These calculated values have been blurred a little, so none is exact.

Result for the C_O–Ta_Hf complex in ordered Hf0.5Zr0.5O2 (Pc, no. 7, ordered alloy), approximate HSE06 level, metastable transition level above valence band (+5/+4): 2.62 eV.
System: the a-Ti0.33Si0.67/Si interface (sample 2) with B in a cavity of the amorphous film (site 1, no adjacent atoms); functional: approximate r²SCAN (VASP, relaxed); segregation energy from the bulk: about -1.08 eV.
At the approximate r2SCAN level, the migration barrier (in all three dimensions) for the Pd–vacancy pair moving on the Ru sublattice in hcp Ru (P6_3/mmc, no. 194) is about 2.3 eV.
The approximate HSE06 top of the highest hop in which the guest moves for N migration by the vacancy mechanism in SiC (F-43m, 3C, on C's site, paired with a vacancy of C, charge +2, unpaired electrons: 1) is 4.5 eV.
Note that the approximate r²SCAN (VASP, relaxed) shift of the electron barrier for the Se-for-Si substitution in layer 2 of a-Co0.50Si0.50/Si interface sample 1 (site 1, NN: 1 Co + 4 Si) is -0.13 eV.
If you need the hole barrier from the first layer into the second for the InP–In0.3125Al0.6875P0.5625Sb0.4375 heterointerface grown on InP(001), approximate HSE06 with spin–orbit coupling gives -0.4 eV.
The electron barrier obtained with approximate r²SCAN+rVV10 with HSE06 band edges for a TiGe2(111)/CuGaO2(01-12) stack (remark: this method failed a lab check: a barrier's change between two metals on one substrate) is 0.80 eV.
Approximate HSE06 | the Si_As–Va_Ga complex in zinc-blende GaAs (F-43m, no. 216) (remark: Si_As–v_Ga(0) can rearrange into a lower defect; Si_As–v_Ga can rearrange into a lower defect; v_Ga can rearrange into a lower defect) | binding energy (positive if they attract) (Fermi level at the valence band's top) | 1.20 eV
For reference, the approximate r2SCAN lowest energy found relative to the nearest pair (charge -3, 4.27 Å apart) for the Mg_Ti–N_O complex in anatase TiO2 (I4_1/amd, no. 141) is about -0.38 eV.
The transition level above valence band (+1/-1) obtained with approximate HSE06 for the Sc_Ga–F_i complex in wurtzite GaN (P6_3mc, no. 186) (remark: Sc_Ga–F_i(+1) can rearrange into a lower defect; Sc_Ga–F_i can rearrange into a lower defect; the host may rearrange around Sc_Ga–F_i(+1)) is about 0.7 eV.
Question: For La migration by the vacancy mechanism in HfO2 (P21/c, monoclinic, on Hf's site, paired with a vacancy of Hf, charge -5), what is the migration barrier (along [0 0 1]) in approximate r2SCAN? Answer: 2.82 eV.
